Predictions of a model fitted to DFT for materials that may not exist (not simulated directly):

crystal	symmetry	theory	result
C11H20N2O2	Pc	ML-r²SCAN + spin-orbit coupling	E_g (r2SCAN+SOC) 5.05 eV
AlAgCs2F6	R-3m, rhombohedral	ML-r2SCAN meta-GGA	estimated band-gap deformation potential dE_g/d ln V -1.94 eV
PtGa2Y2	Pcca, orthorhombic	ML-r2SCAN meta-GGA	ε_2 at 2 eV excluding the intraband (Drude) term 16.0
YGeO2N	C2/c, monoclinic	ML-r2SCAN meta-GGA	Debye temperature θ_D 482 K